Estimates, from a fitted model

# ML-estimated bulk modulus [GPa]; ML-estimated linear thermal expansivity [10⁻⁶/K]
AuBr₂ is 15, 29
La₃Sb₄Pd₇ is 100, 15
RbBa₂PrS₄ is 41, 15
Sc₂HgS₄ is 80, 8
Sm₂Ga₃Mo₂W₂N₃ is 170, 8
Li2SiPbO5 is 90, 12
Mg₀.₅In₀.₅B₆ is 170, 6.6
Tl₀.₀₆Cu₂.₉₄P₀.₉₈Se₀.₀₅ is 120, 17
Er0.9Be0.1 (P63/mmc) is 47, 12
ZnBi2S4 is 37, 13
Mo₂Ga₂I is 64, 14
Hf₀.₆Zr₂.₄TaCo₈ is 200, 10
SrCr₄Sb₁₂ is 65, 14
Sr₃GeI₂ (#70) is 25, 23
Si₇Ir₃ is 200, 7.4
Sr₂SO₄ (#139) is 66, 18